Predictions of a model fitted to DFT for known or invented materials (not first-principles results):

At the ML-r²SCAN level, the (110) face of K2AsH [Cmcm] shows a γ_surf of 0.20 J/m^2.

At the ML-r²SCAN level, Y6Co2Ge [Immm] shows an average linear thermal expansion coefficient at 300 K of 11.4 ppm/K.

According to ML-r²SCAN, HfO2 covered by Co3Mn (remark: a learned potential made the glass) has a W_sep (unrelaxed) of 2.17 J/m^2.

At the ML-r²SCAN level, SrHf2F10 [C2/c] shows a ΔHf of -3.92 eV per atom.